Machine-learning estimates, not calculations

Compound & Symmetry & System & Theory & Remark & Result \\
\hline
HfO2 & Pca21 & Ta_Hf substitutional defect next to an extra Na atom between lattice sites & ML-estimated HSE06 & - & binding energy (positive if they attract) (Ta_Hf(0) + Na_i(+1) → Ta_Hf–Na_i(+1)) 0.21 eV \\
3C-SiC & - & Mg_C-S_C complex & ML-predicted HSE06 & - & binding energy, neutral complex from neutral partners 3.23 eV \\
wurtzite AlN & P63mc & complex of an extra C atom between lattice sites and substitutional Ge on the Al site at nearest-neighbour separation & ML-predicted HSE06 & - & binding energy evaluated at the conduction band's bottom 0.55 eV \\
θ-Al2O3 & C2/m & N_O substitutional defect with Fe at a site normally held by Al as its nearest neighbour & ML-estimated HSE06 & shallow levels aren't counted & thermodynamic charge transition level (+4/+3) from the valence band 0.01 eV \\
Hf0.5Zr0.5O2 in hafnia's polar orthorhombic form, with Hf and Zr in alternate (001) planes & - & first-neighbour pair formed by Be at a site normally held by Zr and a single C atom replacing Hf & ML-predicted HSE06 & - & pair binding energy for a Fermi level at the host's own trapped hole's level 1.2 eV \\
ZrO2 & - & diffusing Mn interstitials carrying total charge 0, monoclinic & estimated r2SCAN & - & migration enthalpy 2.51 eV \\
diamond cubic Si & - & Mg atom occupying a Si site beside a C_Si substitution & ML-predicted HSE06 & shallow levels aren't counted & 0/-1 ionization level above the VBM 0.44 eV \\
C & Fd-3m & N on the C sublattice adjacent to the Be interstitial & estimated HSE06 & - & E_B (neutral) 2.61 eV \\
alpha-quartz SiO2 & P3221 & nearest-neighbor pair of a Cu_i interstitial and As in place of one Si atom & ML-HSE06 & - & neutral complex dissociation energy 4.34 eV \\
zinc-blende GaAs & F-43m & first-neighbour pair formed by a single F interstitial and Mn on the Ga sublattice & ML-predicted HSE06 & shallow levels aren't counted & ε(0/-1) referenced to the valence band edge 0.36 eV \\
β-Ga2O3 & - & N_i-O_i complex & ML-HSE06 & - & binding energy (positive if they attract) (between neutral defects) 0.65 eV \\
rutile GeO2 & P42/mnm & Cd on Ge's site next to interstitial F & ML-predicted HSE06 & shallow levels aren't counted & +1/0 transition level relative to the CBM (downward) 3.46 eV \\